Machine-learning estimates, not calculations

When K (100) on top of Dy (10$\bar{1}$0) is calculated with estimated r2SCAN+rVV10, the W$_{sep}$ is 0.6 J m⁻².

When Pd$_{3}$Sn (110) on top of Al (111) is calculated with estimated r2SCAN+rVV10, the W$_{sep}$ is 3.6 J m⁻².

We ran estimated r2SCAN+rVV10 on Cr$_{3}$C$_{2}$ (001) on top of Pd (110) and found that its W$_{sep}$ is 4.4 J m⁻².

We ran estimated r2SCAN+rVV10 on Hf$_{5}$Ge$_{3}$ (10$\bar{1}$0) on top of CuTe (001) and found that its W$_{sep}$ is 2.1 J m⁻².

We ran estimated r2SCAN+rVV10 on Fe (110) on top of KNdTe$_{2}$ (10$\bar{1}$4) (remark: this method failed a lab check: work of separation) and found that its W$_{sep}$ is 1.3 J m⁻².

We ran estimated r2SCAN+rVV10 on NbIr$_{3}$ (110) on top of LaOS (201) (remark: this method failed a lab check: work of separation) and found that its W$_{sep}$ is 2.3 J m⁻².

When Hf(0001) on B-ended TaB2(0001) (aluminium diboride structure) is calculated with estimated r2SCAN+rVV10 (remark: this method has passed no lab check, and failed one on pairs that react), the W$_{sep}$ is 6.7 J m⁻².

We ran estimated r2SCAN+rVV10 on Zr$_{5}$Te$_{4}$ (100) on top of AlB2-type YSi$_{2}$ (11$\bar{2}$0) and found that its W$_{sep}$ is 0.6 J m⁻².